Estimates, from a fitted model

Columns: ML-estimated Debye temperature [K]; ML-estimated mean atomic volume [Å³]
RhS7: 247, 22
RhMnKO4: 347, 13.7
CeGePt2: 201, 19.5
IrTbSi2: 313, 17.3
ZrCaSi: 355, 24
Cr2BaP2: 350, 19.6
Fm-3m ZnMnPd2: 255, 14.6
Ni2Nb: 402, 13.1
Tb3NaH6Br4: 238, 18.1
Ta0.96Zr0.04: 261, 18.3
CrBa3O3H: 248, 19.9
Ga0.6Sn0.4Pd: 237, 16.2
Ti0.54Mo0.2112Ta0.0088Nb0.24C: 835, 10.5
PbNi2Ca: 219, 18.5
Au2GaSc: 183, 17.3
LaCu2Bi2Se2O4: 234, 17.3
ReCaSr2S6: 269, 23
P6_3/mmc Cr2GeO: 425, 12.4
TaFe14La2: 325, 14.8
Os3LuSi2: 323, 15.3
BaDy2NiS5: 272, 22
Ta1.8Co2Sn1.2: 319, 15.4
P-3m1 Si0.2Sn0.8Se2: 175, 26
NbEu3S3O4: 319, 16.7